## a-Si63B33Hf4
ML-r²SCAN results
remark: a learned potential made the glass
mass density (ρ): 4.58 g/cc

## Ca3HfZr2N6 (C2/m), Li at the Ca position (Li_Ca)
ML-HSE results
remark: further charges may be stable
acceptor level (-/0) above Ev: 0.00 eV